Machine-learning estimates, not calculations

Crystal  Symmetry  System  Theory  Complex binding energy for p-type limit, E$_F$ = E$_v$ (positive = bound) [eV]
4H-SiC  P6$_3$mc  $\mathrm{F_{i}}$-$\mathrm{Co_{i}}$ associate  ML-hybrid DFT (HSE06)  -0.2